Surrogate-model predictions for real and hypothetical materials.

With ML-r2SCAN+rVV10, we obtain for C2H9K4O4PS (space group P-1) an energy offset of the second conduction band from the first of 0.5 eV.
Calculations on Ba8SeS7O32 (space group P1) with ML-r²SCAN yield an energy offset of the second conduction band from the first of 0.5 eV.
Calculations on Na2Pb3Br8 (space group C2/m) with ML-r2SCAN+rVV10 yield an energy offset of the second conduction band from the first of 0.4 eV.
With ML-r²SCAN, we obtain for Y5ZrNbO12 (space group P1) an energy offset of the second conduction band from the first of 0.1 eV.
Calculations on Ag3HfF7 (space group Cm) with ML-r2SCAN+rVV10 yield an energy offset of the second conduction band from the first of 2.9 eV.
Calculations on BaRaZn2O2Te2 (space group P3m1) with ML-r²SCAN yield an energy offset of the second conduction band from the first of 0.5 eV.
Calculations on BaLu2Si2O8 (space group R3m) with ML-r²SCAN yield an energy offset of the second conduction band from the first of 0.8 eV.
With ML-r²SCAN, we obtain for FrBiH4 (space group Cmcm) an energy offset of the second conduction band from the first of 0.3 eV.